## a-Zr0.4La0.35Al0.25O1.7
ML-r²SCAN+rVV10 results
remark: a learned potential made the glass
formation energy: -3.62 eV per atom

## RbMgP4F15 [#15]
ML-DFT (r2SCAN) results
electronic dielectric constant: 2.05

## C12H8F2OS [#2], neutral Vac_S center, sulfur chemical potential at its upper limit
ML-r²SCAN+rVV10 results
formation enthalpy: 1.30 eV

## Ti6C5 [#12], (11-1) surface plane
ML-DFT (r2SCAN) results
surface energy σ: 2.48 J/m2

## FrFe(HPO4)F2 [#20]
ML-r²SCAN+U results
remark: without LO-TO splitting
highest-frequency Γ mode without LO–TO splitting: 3191 1/cm

## amorphous La0.8Sc0.2O1.09N0.27 deposited on 4H-SiC
ML-r²SCAN with hybrid band edges results
remark: a learned potential made the glass; this method failed a lab check
conduction band discontinuity (La0.8Sc0.2O1.09N0.27 minus 4H-SiC): -0.09 eV

## NaCrGeO4 [#1]
ML-r²SCAN+U+rVV10 results
shear modulus: 68 GPa

## PbTi3O2 [#194]
ML-DFT (r2SCAN) results
shear modulus: 51 GPa